Surrogate-model predictions for materials that may not exist (not calculations)

With an ML model of a learned potential, we obtain for melt-quenched amorphous Si–Ti–Ta–O–N (32 at.% Si, 2.9 at.% Ti, 1.8 at.% Ta, 40.4 at.% O and 22.7 at.% N) a mass per unit volume of 2.97 g/cm3.